Task: estimate the ML-r2SCAN+rVV10 result for C20H18Br2O6 [P-1].
Answer: stiffness matrix element C44 6.8 GPa

Q: What does ML-r2SCAN+rVV10 give for MnK3Te3Se [C2/c]?
A: The lowest plasmon energy is 2.9 eV.

Q: What does ML-r2SCAN give for MoSi8 [I4/mmm]?
A: The stiffness matrix element C12 is 56 GPa.

Q: What does ML-r2SCAN+U shifted to the HSE06 gap give for Ga2Pt3Se3O18 [Cmmm]?
A: The refractive index at 589 nm is 2.37.